Estimated by a model fitted to DFT

surrogate DFT-HSE06 run on ZnO, C_{O}–Cu_{i} pair finished: pair binding energy (energy released on pairing) for Fermi energy at the valence band edge = -1.56 eV
ML-DFT-HSE06 run on Ge, Pd_{Ge}–N_{i} pair finished: pair binding energy (energy released on pairing) for neutral pair from neutral constituents = 1.19 eV